Approximate values from a learned model for materials that may not exist (not simulated directly).

With ML-DFT-r2SCAN, we obtain for a dilute As dopant in Ag (P63/mmc) a solution energy relative to the elemental solute of 0.32 eV.
With ML-DFT-r2SCAN, we obtain for a (11-20)-oriented surface of RuBiLa6O12 (R-3) an E_vac − E_VBM of 2.60 eV.
With an ML model of a learned potential, we obtain for amorphous Al46Y36Si10Sc8 oxide a density (d) of 3.86 g/cm^3.
Calculations on In and Ru on each other's sites in NbInSi4Ir6Ru (R3m) (charge: 0) with ML-DFT-r2SCAN yield a total energy change on exchanging the positions of two nearby atoms of 1.92 eV.
Calculations on In0.25Al0.125Ga0.625N/ZnO on Al0.3125Ga0.6875N(10−10) with ML-HSE06 with spin–orbit coupling (remark: this method failed a lab check) yield a valence band discontinuity ΔE_v (positive if higher in In0.25Al0.125Ga0.625N) of 0.07 eV.
Calculations on a dilute Cr solute in Pd (Fm-3m) with ML-DFT-r2SCAN yield a solution energy relative to the elemental solute of -0.69 eV.
Calculations on a β-Al0.25In0.5Ga1.25O3/β-(Al0.75In0.25)2O3 heterostructure (substrate: β-Ga2O3(001)) with an ML model of a dielectric-dependent hybrid with spin–orbit coupling (remark: this method failed a lab check) yield a valence band discontinuity ΔE_v (positive if higher in β-Al0.25In0.5Ga1.25O3) of 0.46 eV.
Calculations on a (114)-oriented surface of V4La3Ge4 (Immm) with ML-DFT-r2SCAN yield a WF of 3.40 eV.
Calculations on a crystalline AlMo electrode on a-Al2O3, with 7 interfacial O atoms per nm² with ML-DFT-r2SCAN (remark: a learned potential made the glass; this method failed a lab check) yield an effective work function of the metal on the dielectric of 4.15 eV.
Calculations on Cr3Si on Ge(110) with ML-DFT-r2SCAN yield a specific interfacial energy of 1.94 J/m².
With ML-DFT-r2SCAN, we obtain for InKO3 (Pn-3) a bulk modulus B of 80 GPa.
Calculations on NbC on β-Ga2O3(100) with ML-r2SCAN with HSE06 band edges (remark: this method failed a lab check) yield a Schottky barrier to the conduction band of 0.11 eV.